| formula | symmetry | system | theory | remark | formation energy (charge +1, Fermi level at VBM) [eV] |
|---|---|---|---|---|---|
| CaGa2SiN4 | I-42m | Si_Ga, in the growth that favours it most | ML-r²SCAN with HSE06 band edges | further charges may be stable | -1.94 |
| Ga7AlP8 | F-43m | H_i, in the growth that favours it most | ML-r²SCAN with HSE06 band edges | further charges may be stable | 1.12 |
| GaAl3Sb4 | P-43m | interstitial H, in the growth that favours it most | ML-r²SCAN+rVV10 with HSE06 band edges | further charges may be stable | 1.51 |
| RaGdGaPtO5 | P21/c | Pr_Pt, in the growth that favours it most | ML-r²SCAN with HSE06 band edges | further charges may be stable | 1.27 |
| HfMo2O8 (hafnium molybdate) | C2/c | Cl_O, in the growth that favours it most | ML-r²SCAN with HSE06 band edges | further charges may be stable | -1.54 |
| Sc2Ge3O9 | P63/m | Pd on Ge's site, in the growth that favours it most | ML-r²SCAN with HSE06 band edges | further charges may be stable | 0.39 |
| Li3DySb2 | P-3m1 | Y_Li, in the growth that favours it most | ML-r²SCAN with HSE06 band edges | further charges may be stable | 0.58 |
| antifluorite beryllium carbide | - | Li_i, in the growth that favours it most | ML-r²SCAN with HSE06 band edges | further charges may be stable | 1.57 |
| Hf2SeS6 | C2/m | Se vacancy, in the growth that favours it most | ML-r²SCAN+rVV10 with HSE06 band edges | further charges may be stable | 1.54 |
| PtSe | P42/m | H_i, in the growth that favours it most | ML-r²SCAN with HSE06 band edges | further charges may be stable | 0.17 |
| La3SbO3 | C2/m | Cl_O, in the growth that favours it most | ML-r²SCAN with HSE06 band edges | further charges may be stable | 0.84 |
| Bi2O2(SeO3) | Aem2 | Sn_Bi, in the growth that favours it most | ML-r²SCAN+rVV10 with HSE06 band edges | further charges may be stable | -0.42 |
| Cd2ZnTe3 | Cc | In_Cd, in the growth that favours it most | ML-r²SCAN+rVV10 with HSE06 band edges | further charges may be stable | -0.72 |
| Sr6ScAl(BO3)6 | R-3 | Cl_O, in the growth that favours it most | ML-r²SCAN with HSE06 band edges | further charges may be stable | -1.39 |
| Ca2MgWO6 (calcium magnesium tungstate) | P21/c | Al_Mg, in the growth that favours it most | ML-r²SCAN with HSE06 band edges | further charges may be stable | -3.56 |
| ErBi2O4Cl | P4/mmm | H_i, in the growth that favours it most | ML-r²SCAN with HSE06 band edges | further charges may be stable | -0.99 |